Estimates, from a fitted model

# ML-estimated lattice constant a [angstroms]; ML-estimated hardness [GPa]; ML-estimated Debye characteristic temperature [kelvins]
P63 Tb3GaPtS7: 9.33, 5.0, 280
SrCu$_{2}$ (P6/mmm, no. 191): 4.832, 2.2, 223
R-3 MgC2Se2(OF)6: 6.48, 2.3, 273
Nb$_{4}$GeNi (P4/mcc, no. 124): 6.35, 11, 398
La$_{3}$Cr$_{4}$Cl (I4/mcm, no. 140): 7.54, 2.8, 216
SrCr$_{3}$PH$_{6}$SO$_{14}$ (R3m, no. 160): 8.96, 6.5, 536
KGaF$_{3}$ (Pm-3m, no. 221): 4.845, 2.5, 325
Fm-3m CrFe2Sn: 5.977, 5.1, 363
Nb$_{2}$CoC (P6$_{3}$/mmc, no. 194): 3.408, 10, 418
SmN$_{2}$BiO$_{8}$ (I4$_{1}$/amd, no. 141): 7.19, 1.9, 287
W$_{0.98}$Mo$_{0.02}$ (Im-3m, no. 229): 3.220, 4.5, 387
Sm$_{0.9}$Dy$_{2.1}$Ru$_{29}$Si$_{4}$B$_{10}$ (P4/nmm, no. 129): 10.44, 11, 394
Tb$_{2}$C$_{3}$Cl (P6$_{3}$/mmc, no. 194): 4.724, 6.5, 322
KCoP (P4/nmm, no. 129): 4.077, 3.5, 274
GaSr(CN)$_{4}$ (P-43m, no. 215): 7.78, 1.8, 168
Ca$_{5}$Ni$_{19}$Ge$_{12}$ (P-62m, no. 189): 6.89, 5.3, 346
P3121 CsBrO2: 6.32, 1.0, 146
Mg$_{4}$CdIn$_{2}$Se$_{8}$ (F-43m, no. 216): 7.76, 2.0, 214
Pm-3m HfAl0.23Zn2.77: 5.444, 4.3, 310
B$_{3}$RbN (Pm-3m, no. 221): 4.821, 13, 575
Fe$_{2}$Mo$_{2}$C (Fd-3m, no. 227): 9.46, 13, 490
ZrRh$_{2}$ (Fd-3m, no. 227): 7.20, 7.1, 330
P-3m1 YbY2: 5.479, 0.49, 169